Machine-learning estimates, not calculations

Within ML-predicted r²SCAN+rVV10, Fd-3m YPt2(110) on Cmcm HfSi2(001) is found to have a work of separation of 3.18 J/m². a cubic RuAl(100)/monoclinic Ta₆S(100) stack was studied in ML-predicted r²SCAN+rVV10, where its work of separation equals 5.59 J/m². Within ML-predicted r²SCAN+rVV10, P-62m Pd2Ge(11-21) on I4/mcm Mo2B(101) is found to have a work of separation of 3.46 J/m². Within ML-predicted r²SCAN+rVV10, a tetragonal CuAu(001)/hexagonal VB₂(101̄2) stack is found to have a work of separation of 4.11 J/m². a L12 NbIr₃(100)/orthorhombic perovskite NaMgF₃(010) stack was studied in ML-predicted r²SCAN+rVV10 (remark: this method failed a lab check: work of separation), where its work of separation equals 1.37 J/m². a 4H SiC(0001)A/rhombohedral NaRhO₂(0001) stack was studied in ML-predicted r²SCAN+rVV10, where its work of separation equals 1.12 J/m². Within ML-predicted r²SCAN+rVV10, an α-Ti₃AlC₂(0001)/cubic PrB₆(111) stack is found to have a work of separation of 3.84 J/m². an α-Al(110)/tetragonal CaHCl(001) stack was studied in ML-predicted r²SCAN+rVV10 (remark: this method failed a lab check: work of separation), where its work of separation equals 0.23 J/m². Within ML-predicted r²SCAN+rVV10, a tetragonal NbP(101)/cubic FeCo(110) stack is found to have a work of separation of 3.94 J/m². Within ML-predicted r²SCAN+rVV10, a cubic AlSb(100)/hexagonal GdInO₃(101̄0) stack is found to have a work of separation of 1.95 J/m². a cubic ZrIr₃(100)/orthorhombic BaH₂(001) stack was studied in ML-predicted r²SCAN+rVV10 (remark: this method failed a lab check: work of separation), where its work of separation equals 2.43 J/m². Within ML-predicted r²SCAN+rVV10, a tetragonal TiSb₂(101)/body-centered tetragonal In(101) stack is found to have a work of separation of 1.17 J/m². a cubic PbTiO₃(100)/tetragonal PrOCl(001) stack was studied in ML-predicted r²SCAN+rVV10, where its work of separation equals 0.77 J/m². a hexagonal Pd₂Si(112̄1)/cubic ScPt₃(111) stack was studied in ML-predicted r²SCAN+rVV10, where its work of separation equals 3.54 J/m². an orthorhombic BaZnOS(010)/tetragonal MgSiAs₂(001) stack was studied in ML-predicted r²SCAN+rVV10, where its work of separation equals 0.77 J/m². a CsCl-type NdCd(110)/C-type Dy₂O₃(110) stack was studied in ML-predicted r²SCAN+rVV10 (remark: this method failed a lab check: work of separation), where its work of separation equals 1.87 J/m².